Surrogate-model predictions

Within ML-r²SCAN+rVV10, I4/mcm Co2B(101) on I4/mmm ZrH2(112) is found to have a work of separation of 3.7 J/m². a Pd3Sn(111) (Pm-3m)/PbTiO3(100) (P4mm) junction was studied in ML-r²SCAN+rVV10 (remark: this method failed a lab check: work of separation), where its work of separation equals 1 J/m². a Cu2HgSiSe4(010) (Pmn2_1)/LaSeF(10-10) (P6_3/mmc) junction was studied in ML-r²SCAN+rVV10, where its work of separation equals 0.3 J/m². Within ML-r²SCAN+rVV10, a CsBr(110) (Pm-3m)/LiZnN(110) (F-43m) junction is found to have a work of separation of 0.5 J/m². Fd-3m ZrMo2(110) on R-3m Sb(0001) was studied in ML-r²SCAN+rVV10, where its work of separation equals 2.5 J/m². Fm-3m Cu(111) on P63mc PbI2(0001) was studied in ML-r²SCAN+rVV10 (remark: this method failed a lab check: work of separation), where its work of separation equals 0.4 J/m². Within ML-r²SCAN+rVV10, a Li2AgSb(110) (F-43m)/BaAu2O4(112) (I4_1/a) junction is found to have a work of separation of 2.9 J/m². a BaPd(111) (Cmcm)/YGe3(010) (Cmcm) junction was studied in ML-r²SCAN+rVV10, where its work of separation equals 2 J/m². Pn-3m SiC2N4(100) on Pa-3 MgSe2(100) was studied in ML-r²SCAN+rVV10, where its work of separation equals 0.8 J/m². Within ML-r²SCAN+rVV10, a Zn(0001) (P6_3/mmc)/LiCl(100) (Fm-3m) junction (remark: this method failed a lab check: work of separation) is found to have a work of separation of 0.3 J/m². Within ML-r²SCAN+rVV10, Zn(0001)/quartz-type SiO2(0001) (remark: this method failed a lab check: a work of adhesion's change between two substrates) is found to have a work of separation of 0.2 J/m². Within ML-r²SCAN+rVV10, a Co(100) (Fm-3m)/Co2MnAl(111) (Fm-3m) junction is found to have a work of separation of 5 J/m². a ScGe(111) (Cmcm)/Pb(110) (Fm-3m) junction was studied in ML-r²SCAN+rVV10, where its work of separation equals 1.1 J/m². Within ML-r²SCAN+rVV10, a WN(0001) (P-6m2)/TaIrTe4(001) (Pmn2_1) junction is found to have a work of separation of 1.6 J/m². Fm-3m Ag(100) on I41/amd MoB(001) was studied in ML-r²SCAN+rVV10, where its work of separation equals 2.5 J/m². Within ML-r²SCAN+rVV10, a Mo3B2(100) (P4/mbm)/PdHg(101) (P4/mmm) junction is found to have a work of separation of 3 J/m². a Nb5Se4(100) (I4/m)/MgAu(100) (Pm-3m) junction was studied in ML-r²SCAN+rVV10, where its work of separation equals 0.7 J/m². a LuNiSb(110) (F-43m)/BaPdS2(110) (Cmcm) junction was studied in ML-r²SCAN+rVV10, where its work of separation equals 1.7 J/m². Within ML-r²SCAN+rVV10, I41/amd Sn(110) on Cmcm CaTi2O4(001) is found to have a work of separation of 1.4 J/m². P21 Te2O5(10-1) on Fdd2 PdF4(100) was studied in ML-r²SCAN+rVV10, where its work of separation equals 0.9 J/m². Al(001)/Mo-terminated Mo3Si(001) was studied in ML-r²SCAN+rVV10 (remark: this method has passed no lab check, and failed one on pairs that react), where its work of separation equals 3.8 J/m². a Nb(110) (Im-3m)/Te2O5(100) (P2_1) junction was studied in ML-r²SCAN+rVV10 (remark: this method failed a lab check: work of separation), where its work of separation equals 4.5 J/m². Within ML-r²SCAN+rVV10, Ni(001)/ScN(001) (remark: this method failed its lab check) is found to have a work of separation of 2.3 J/m². I-42m Cu2CdSnS4(001) on F-43m GaAs(110) was studied in ML-r²SCAN+rVV10, where its work of separation equals 0.4 J/m². I4/mmm La2BiO2(101) on Fm-3m PaN(100) was studied in ML-r²SCAN+rVV10, where its work of separation equals 1.7 J/m². Within ML-r²SCAN+rVV10, a Ti3Se4(10-10) (P6_3/m)/Lu(10-11) (P6_3/mmc) junction is found to have a work of separation of 2.2 J/m². Fd-3m Ti2C(111) on P63/mmc CaIn2P2(0001) was studied in ML-r²SCAN+rVV10 (remark: this method failed a lab check: work of separation), where its work of separation equals 3 J/m². Within ML-r²SCAN+rVV10, Pb(001)/Co-terminated CoSi(111) (remark: this method has passed no lab check, and failed one on pairs that react) is found to have a work of separation of 1.6 J/m². R-3m B(01-12) on Fm-3m HoN(100) was studied in ML-r²SCAN+rVV10, where its work of separation equals 3.4 J/m². a W(100) (Im-3m)/LaGa2(0001) (P6/mmm) junction was studied in ML-r²SCAN+rVV10, where its work of separation equals 3.7 J/m². a PbTiO3(210) (P4mm)/MgGeAs2(001) (I-42d) junction was studied in ML-r²SCAN+rVV10, where its work of separation equals 1.2 J/m². Within ML-r²SCAN+rVV10, Cmcm BaPd(010) on Fm-3m Ni(110) is found to have a work of separation of 2 J/m².